Parameter used for NdMnGaO0.9F0.1 — ML-estimated bulk modulus: 94 GPa
Parameter used for ZrGe₄Pt₆S₁₈ — ML-estimated bulk modulus: 23.2 GPa
Parameter used for Pt₅Si₃ — ML-estimated bulk modulus: 221 GPa
Parameter used for trigonal Y₀.₀₂Mg₂.₉₈Sb₂ (space group P3̄m1, No. 164) — ML-estimated bulk modulus: 38.9 GPa